Surrogate-model predictions

## Cmc21 Rb2S3(110) covered by Cmcm YGe(010)
ML-predicted r2SCAN+rVV10 results
remark: this method failed a lab check: work of separation
work of separation per unit area: 1.2 J/m^2

## P4/nmm PbBrF(001) covered by Pm-3m NdZn(100)
ML-predicted r2SCAN+rVV10 results
remark: this method failed a lab check: work of separation
work of separation per unit area: 1.3 J/m^2

## Fd-3m Si(111) covered by P4/mmm TaRu(101)
ML-predicted r2SCAN+rVV10 results
remark: this method failed a lab check: work of separation
work of separation per unit area: 3.6 J/m^2

## P-4m2 InGaP2(100) [zincblende (110)] covered by P4/mmm MnGa(001)
ML-predicted r2SCAN+rVV10 results
remark: this method failed a lab check: work of separation
work of separation per unit area: 2.4 J/m^2

## Pmn21 Ag3PS4(100) covered by Fm-3m LaSb(100)
ML-predicted r2SCAN+rVV10 results
remark: this method failed a lab check: work of separation
work of separation per unit area: 0.9 J/m^2

## P4/mmm CuAu(110) on Pm-3m NbRh3(100)
ML-predicted r2SCAN+rVV10 results
work of separation per unit area: 3.8 J/m^2

## Fm-3m PaN(100) on Pca21 ZrO2(110)
ML-predicted r2SCAN+rVV10 results
remark: this method failed a lab check: work of separation
work of separation per unit area: 1.9 J/m^2

## P63/mmc Mo2GaC(0001) covered by Fd-3m YRh2(100)
ML-predicted r2SCAN+rVV10 results
work of separation per unit area: 4.2 J/m^2

## P4/nmm ZrS(001) covered by P63/mmc Ti2GaN(0001)
ML-predicted r2SCAN+rVV10 results
work of separation per unit area: 3 J/m^2

## R3m MoS2(0001) covered by I-42m Cu2HgSiTe4(103)
ML-predicted r2SCAN+rVV10 results
work of separation per unit area: 0.3 J/m^2

## Fm-3m CaO(100) covered by P213 PdGa(100)
ML-predicted r2SCAN+rVV10 results
remark: this method failed a lab check: work of separation
work of separation per unit area: 1.2 J/m^2

## Fm-3m Rh(110) covered by Cmcm Zr3AlN(001)
ML-predicted r2SCAN+rVV10 results
work of separation per unit area: 5.1 J/m^2